{"formula": "tetragonal Au₃Sn₃Ti", "sg": "P4/nmm, #129", "xc": "ML-r2SCAN meta-GGA", "ΔE_f [eV per atom]": -0.2}